Machine-learning estimates, not calculations

ML-r2SCAN+rVV10 gives an Al(111) coating on CaTiO3(001) (orthorhombic perovskite type) (remark: this method failed a lab check: a work of adhesion's change between two substrates) an interfacial work of separation of 1.12 J m-2.
ML-r2SCAN+rVV10 gives a tetragonal W2B(101)/orthorhombic Ir2Si(010) stack an interfacial work of separation of 4.86 J m-2.
ML-r2SCAN+rVV10 gives a trigonal CaSb2O6(10-12)/orthorhombic MgTi2O5(110) stack an interfacial work of separation of 1.41 J m-2.
ML-r2SCAN+rVV10 gives a cubic InP(110)/tetragonal CaHI(001) stack an interfacial work of separation of 0.23 J m-2.
ML-r2SCAN+rVV10 predicts that a cubic ThP(100)/tetragonal Mo2N(100) stack has an interfacial work of separation of 2.39 J m-2.
ML-r2SCAN+rVV10 gives a cubic PtSn2(110)/rhombohedral RbSmS2(10-14) stack (remark: this method failed a lab check: work of separation) an interfacial work of separation of 0.56 J m-2.
ML-r2SCAN+rVV10 gives P212121 Ag2GeO3(010) on Pm-3m BaSnO3(110) an interfacial work of separation of 1.45 J m-2.
ML-r2SCAN+rVV10 gives a cubic YMg(100)/tetragonal NdOBr(001) stack (remark: this method failed a lab check: work of separation) an interfacial work of separation of 0.64 J m-2.
ML-r2SCAN+rVV10 predicts that an Ir(001) coating on HfSiO4(100) (zircon type) (remark: this method failed a lab check: a work of adhesion's change between two substrates) has an interfacial work of separation of 1.12 J m-2.
ML-r2SCAN+rVV10 predicts that a cubic Cu15Si4(110)/cubic V3Ge(110) stack has an interfacial work of separation of 4.56 J m-2.
ML-r2SCAN+rVV10 predicts that an orthorhombic NiB(010)/cubic MgRh2O4(100) stack (remark: this method failed a lab check: work of separation) has an interfacial work of separation of 2.62 J m-2.
ML-r2SCAN+rVV10 gives a tetragonal In(001)/orthorhombic PtO2(110) stack (remark: this method failed a lab check: work of separation) an interfacial work of separation of 2.66 J m-2.